Surrogate-model predictions

Crystal	Functional	Remark	W_sep [J m⁻²]
cubic TaC (100)/cubic Tl₂PtCl₆ (100) junction	estimated r2SCAN+rVV10	this method failed a lab check: work of separation	0.58
Pnnm PtGe2(110) on Fm-3m MgO(100)	estimated r2SCAN+rVV10	this method failed a lab check: work of separation	0.46
tetragonal Pr₂O₂Te (103)/tetragonal CdAs₂ (100) junction	estimated r2SCAN+rVV10	-	0.7
cubic HoHg (110)/rhombohedral LiPb (112̄0) junction	estimated r2SCAN+rVV10	-	1.66